CdCu7F9KO8Se2 in C2/m by ML-r2SCAN → effective electron mass in the c direction 8 m0